amorphous P₂₅Se₅₀Ti₂₅
functional: ML-r2SCAN with HSE06's shift
remark: a learned potential made the glass; this method failed a lab check
estimated E_g (Tauc): 1.6 eV

Tl₂ZrF₆ (space group C222)
functional: ML-r²SCAN
isotope-pure κ_ph at T = 300 K, averaged over directions (BTE, r2SCAN): 0.5 W m⁻¹ K⁻¹

Rb₂LiNpSe₄ (space group P2/m)
functional: ML-r2SCAN+rVV10
estimated energy band gap: 0.5 eV

MoGe₇Pt₈ (space group P1̄), (1̄ 1 1) face
functional: ML-r²SCAN
E_ads of CH₃ (r2SCAN): 0.2 eV